Surrogate-model predictions

{"compound": "alpha-quartz GeO2", "space_group": "P3121", "system": "N on O's site next to S on O's site", "method": "surrogate hybrid DFT (HSE06)", "remark": "shallow levels aren't counted", "transition level ε(3+/2+) measured down from the CBM [eV]": 4.73}
{"compound": "ferroelectric orthorhombic HfO2", "system": "F on the O site complexed with Ca on the Hf site", "method": "ML-hybrid DFT (HSE06)", "binding energy E_b (energy cost of separating the pair) for (Ca_Hf-F_O)⁺ formed from Ca_Hf⁰ + F_O⁺ [eV]": 0.55}
{"compound": "α-Al2O3", "system": "Fe at an interstitial site complexed with Cl on the O site", "method": "estimated hybrid DFT (HSE06)", "binding energy E_b (energy cost of separating the pair) for (Cl_O-Fe_i)⁺ formed from Cl_O⁺ + Fe_i⁰ [eV]": 0.35}
{"compound": "4H-SiC", "system": "O at an interstitial site complexed with Sn on the C site", "method": "ML-hybrid DFT (HSE06)", "binding energy E_b (energy cost of separating the pair) for (Sn_C-O_i)²⁻ formed from Sn_C⁰ + O_i²⁻ [eV]": 0.45}
{"compound": "diamond cubic Si", "space_group": "Fd-3m", "system": "Se on Si's site next to interstitial H", "method": "estimated hybrid DFT (HSE06)", "binding energy E_b (energy cost of separating the pair) for neutral defects [eV]": 1.68}